Estimated by a model fitted to DFT

Compound  Functional  Remark  Work of separation [J m-2]
Ni₃P(100) [I-4]/BeO₂H₂(001) [P2₁2₁2₁] junction  surrogate r2SCAN+rVV10  this method failed a lab check: work of separation  0.79
MoSi₂(101) [I4/mmm]/TiAl(101) [P4/mmm] junction  surrogate r2SCAN+rVV10  -  3.4
RuO₂(110) [P4₂/mnm]/Nb₂B₃(010) [Cmcm] junction  surrogate r2SCAN+rVV10  -  4.81
Ru₇B₃(10-10) [P6₃mc]/RbHoO₂(10-14) [R-3m] junction  surrogate r2SCAN+rVV10  this method failed a lab check: work of separation  1.59
TiAlN₂(001) [P4/mmm] [rock salt (100)]/NiSb₂(101) [Pnnm] junction  surrogate r2SCAN+rVV10  -  1.73
YZn(100) [Pm-3m]/Ru₂Si(010) [Pnma] junction  surrogate r2SCAN+rVV10  -  3.57
FeNi₃(111) [Pm-3m]/Zr₅Al₃C(0001) [P6₃/mcm] junction  surrogate r2SCAN+rVV10  -  3.82
Sc₂C(0001) [P-3m1]/TiC(100) [Fm-3m] junction  surrogate r2SCAN+rVV10  -  3.02